Machine-learning estimates, not calculations

ML-r2SCAN+rVV10 gives Pmmn Ag3Sn(100) on Fm-3m Cs2GeF6(111) (remark: this method failed a lab check: work of separation) a work of separation of 0.3 J/m².

ML-r2SCAN+rVV10 predicts that Pd(111) on Si-ended W5Si3(110) (W5Si3 structure) (remark: this method has passed no lab check, and failed one on pairs that react) has a work of separation of 4.2 J/m².

ML-r2SCAN+rVV10 gives CuAl (11-2) on top of CoSi (110) a work of separation of 3.2 J/m².

ML-r2SCAN+rVV10 gives P4/mmm FePt(001) on I4/mmm Sr2TiO4(001) (remark: this method failed a lab check: work of separation) a work of separation of 0.7 J/m².

ML-r2SCAN+rVV10 gives BaAl<sub>2</sub>O<sub>4</sub> (10-10) on top of SrSb<sub>2</sub>O<sub>6</sub> (11-20) a work of separation of 2.1 J/m².

ML-r2SCAN+rVV10 gives Sb<sub>2</sub>Te (0001) on top of KSmS<sub>2</sub> (0001) (remark: this method failed a lab check: work of separation) a work of separation of 0.2 J/m².

ML-r2SCAN+rVV10 gives MnSb (10-10) on top of ZnPtF<sub>6</sub> (12-32) (remark: this method failed a lab check: work of separation) a work of separation of 1.4 J/m².

ML-r2SCAN+rVV10 predicts that PtGe<sub>2</sub> (110) on top of Sc<sub>2</sub>Te<sub>3</sub> (001) (remark: this method failed a lab check: work of separation) has a work of separation of 0.6 J/m².

ML-r2SCAN+rVV10 predicts that the B-terminated VB<sub>2</sub> (0001)–TiAl (101) interface (remark: this method has passed no lab check, and failed one on pairs that react) has a work of separation of 4.9 J/m².

ML-r2SCAN+rVV10 predicts that HfB<sub>12</sub> (111) on top of YPt<sub>2</sub> (111) has a work of separation of 5.1 J/m².

ML-r2SCAN+rVV10 gives P63mc CdS(11-20) on Cmcm BaPdS2(010) a work of separation of 0.5 J/m².

ML-r2SCAN+rVV10 gives hexagonal CdS (11-20) on top of In<sub>2</sub>Se<sub>3</sub> (10-10) a work of separation of 0.9 J/m².